Machine-learning estimates, not calculations

β-Ga2O3, C on Ga's site next to Cl on O's site | ML-predicted HSE06 | binding energy (positive if they attract) (C_Ga(+1) + Cl_O(+1) → C_Ga–Cl_O(+2)) 0.4 eV
crystalline InGaZnO4, with Ga and Zn ordered in rows, As_In-Si_O complex | ML-estimated HSE06 | binding energy with the Fermi level at the valence band's top -1.7 eV
α-quartz SiO2 (P3221), Hf on Si's site next to S on O's site | surrogate HSE06 | reaction energy gain for Hf_Si(0) + S_O(+1) → Hf_Si–S_O(+1) 0.68 eV
α-Al2O3 (R-3c), nearest-neighbor pair of interstitial beryllium and a V_Al vacancy | estimated HSE06 | binding energy associated with v_Al(0) + Be_i(+2) → v_Al–Be_i(+2) 1.97 eV
wurtzite GaN (P63mc), Te_N-Y_Ga complex | ML-estimated HSE06 | binding energy of the complex formed via Te_N(+2) + Y_Ga(0) → Te_N–Y_Ga(+2) 0.17 eV
hafnon, HfSiO4, nearest-neighbour configuration of N substituting for O and one Na atom in place of a host Hf atom | ML-predicted HSE06 | binding energy (positive if they attract) (Fermi level at the conduction band's bottom) -1.57 eV
zircon, ZrSiO4, As on Zr's site next to a vacancy of Zr | ML-HSE06 | binding energy (positive if they attract) (between neutral defects) 3.09 eV
Hf0.5Zr0.5O2 in hafnia's polar orthorhombic form, with Hf and Zr in alternate (001) planes, Cu on the Hf sublattice adjacent to an extra Be atom between lattice sites | surrogate HSE06 | neutral binding energy 7.92 eV
wurtzite ZnO, Sn on the Zn site paired with a Li interstitial | surrogate HSE06 | pair binding energy for a Fermi level at the conduction band's bottom 0.06 eV
monoclinic HfO2 (P21/c), substitutional Si on the Hf site adjacent to one Cd atom in place of a host Hf atom | ML-HSE06 | complex binding energy, Cd_Hf(-2) + Si_Hf(-1) → Cd_Hf–Si_Hf(-3) 0.2 eV
CuAu-type InGaAs2, W on Ga's site next to a vacancy of Ga, an ordered alloy | ML-estimated HSE06 | binding energy evaluated at mid-gap 1.19 eV
wurtzite AlN, one C atom in place of a host Al atom directly beside the Se_N substitutional defect | estimated HSE06 | binding energy of the complex formed via C_Al(-3) + Se_N(0) + e⁻ → C_Al–Se_N(-4) 3.72 eV
bixbyite In2O3, nearest-neighbor pair of Si on the O site and Si replacing an In atom | ML-HSE06 | binding energy associated with Si_In(+1) + Si_O(+4) → Si_In–Si_O(+5) 0.77 eV
germanium, P_Ge-Te_Ge pair | ML-estimated HSE06 | pair binding energy for a Fermi level at mid-gap -0.41 eV
zinc-blende GaP, Sn at a site normally held by Ga directly beside N on the P sublattice | surrogate HSE06 | defect-pair binding energy for N_P(0) + Sn_Ga(+1) + e⁻ → N_P–Sn_Ga(0) 0.31 eV
cubic Sc2O3 (Ia-3), Mo at a site normally held by Sc adjacent to a vacancy left by a missing O atom | surrogate HSE06 | defect-pair binding energy for Mo_Sc(+2) + v_O(+2) → Mo_Sc–v_O(+4) -0.85 eV
rock-salt MgO, first-neighbour pair formed by As on the O sublattice and the Zr_Mg substitutional defect | estimated HSE06 | neutral binding energy 3.62 eV
wurtzite BeO (P63mc), Cl_i interstitial next to an extra, interstitial Li atom | ML-predicted HSE06 | binding energy with pair and constituents neutral 4.29 eV
monoclinic ZrO2, Zn_Zr-F_i pair | ML-HSE06 | reaction energy gain for Zn_Zr(-2) + F_i(-1) → Zn_Zr–F_i(-3) -0.03 eV
zinc-blende InP, substitutional As on the In site in the first coordination shell of Ta occupying one In site | ML-estimated HSE06 | charge-neutral pair binding energy 0.37 eV
zinc-blende ZnS, extra, interstitial iron atom beside magnesium in place of one zinc atom | ML-predicted HSE06 | binding energy of the pair in charge state +2 0.13 eV
hexagonal La2O3, Cl_O-Re_La complex | ML-predicted HSE06 | binding energy (positive if they attract) (Fermi level at mid-gap) 0.33 eV
4H-SiC, F on C's site next to Zn on Si's site | ML-HSE06 | energy lowering upon pairing, F_C(+1) + Zn_Si(-2) → F_C–Zn_Si(-1) 2.47 eV
diamond, complex of a Be atom occupying a C site and interstitial Cu | ML-estimated HSE06 | binding energy, neutral complex from neutral partners 5.54 eV